compound  symmetry  functional  result
TlCa2(OH)7  C2/c  ML-r2SCAN meta-GGA  vibrational Helmholtz free energy at 50 K 159.7 meV atom⁻¹
TmHg  Pm-3m  ML-r2SCAN meta-GGA  imaginary part of the interband dielectric function at 0.75 eV 11.4
CaTlInSb2  Pm  ML-r2SCAN+rVV10  imaginary part of the interband dielectric function at 0.5 eV 4.8
Mn6AlBi  P-6m2  ML-r2SCAN meta-GGA  optical absorption per unit volume of a small spherical particle in water between 700 and 1350 nm 5.32 μm²/μm³